Neural-network predictions for known or invented materials (not first-principles results).

OsTlOBr$_{4}$ (C2/m, #12); ML-r2SCAN+rVV10; predicted energy gap: 0.00 eV
scandium(III) sulfide (Fddd, #70), Zr at the Sc position; an ML model of the study of a defect (r2SCAN, against HSE06's band edges) (remark: further charges may be stable); mid-gap defect formation energy in the most favourable chemical-potential limit: -0.74 eV
Ra$_{4}$RbO$_{5}$ (10-1) surface (C2/m, #12); ML-RPBE; adsorption energy of CO calculated with the RPBE functional: -1.18 eV
PbCa$_{2}$F$_{6}$ (I4/mmm, #139); ML-r2SCAN and r2SCAN+rVV10; optical dielectric constant: 2.60
rhombohedral Ba$_{3}$W$_{2}$O$_{9}$(11-20)/SrHI(001) [P4/nmm]; ML-r2SCAN+rVV10 with HSE06 band edges; valence band offset ΔE$_{v}$ (positive if lower in SrHI): 0.68 eV
Sc$_{2}$Ba$_{2}$S$_{5}$ (Fmmm, #69); ML-r2SCAN+U; average electron effective mass: 0.65 m_0
TbMoFe11 (Imm2); ML-r²SCAN; formation energy per atom: 0.05 eV per atom
junction between LaLuO$_{3}$ and YAlO$_{3}$ (substrate: NdGaO$_{3}$(001)); an ML model of a dielectric-dependent hybrid+SOC (remark: this method failed a lab check); valence band offset ΔE$_{v}$ (positive if lower in YAlO$_{3}$): 0.72 eV
Mg2WMoO6 (P21); ML-r2SCAN+U; predicted energy gap: 1.64 eV
Co$_{2}$Pd$_{15}$Sm$_{2}$ (Cm, #8); ML-r²SCAN; rigidity modulus: 47.4 GPa
Ba$_{2}$PSi$_{3}$ (Fmmm, #69); ML-r²SCAN; unscreened plasma frequency: 3.76 eV
In in Ag at 900 K; ML-r²SCAN; grain boundary segregation free energy: -0.11 eV